Estimates, from a fitted model

# ML-estimated bulk modulus [GPa]; ML-estimated characteristic Debye temperature [K]
Al₄Ga₂LaRh: 93 365
Ge₂N₂O₂Sr: 94 425
Br₇CdTeTl₃: 17.3 119
Sr9Fe4Bi6O22: 75 283
RbInCr4O8: 165 478
SrAl9Fe2: 82 449
As4GaS8: 18.0 212
Y6C5: 97 363
Ba₂Bi₂Cu₂MnO₈: 67 277
Ag₆CoS₄: 61 179
Ba₃Nd₂O₁₂Si₃: 101 398
GeNiO₃: 203 607
AsDyS₄: 43.2 253
Al₂Ni₆O₁₅Si₃: 173 658
Li₀.₈₅K₀.₁₅ZrSe₂: 56 276
FeGdS₃: 81 300